Estimated by a model fitted to DFT

ML-predicted HSE06 hybrid DFT run on 4H-SiC [P63mc], Mg on Si's site next to S on Si's site finished: binding energy (energy cost of separating the pair) for neutral defects = 4.58 eV
ML-HSE06 hybrid DFT run on monoclinic hafnium oxide, Ag(Hf)-Cu(i) complex finished: binding energy (energy cost of separating the pair) for Ag(Hf)^2- + Cu(i)^2+ -> (Ag(Hf)–Cu(i))^0 = 2.05 eV
ML-estimated HSE06 hybrid DFT run on diamond cubic silicon [Fd-3m, cubic], B(Si)-Cl(i) complex finished: binding energy (energy cost of separating the pair) for neutral defects = 1.84 eV
surrogate HSE06 hybrid DFT run on cubic indium oxide, I(O)-Te(O) complex finished: binding energy (energy cost of separating the pair) for Fermi level at the host's own trapped hole's level = -2.23 eV
ML-HSE06 hybrid DFT run on α-quartz SiO2 [P3221], Te on O's site next to interstitial Cu finished: binding energy (energy cost of separating the pair) for Te(O)^1+ + Cu(i)^2+ -> (Te(O)–Cu(i))^3+ = -0.91 eV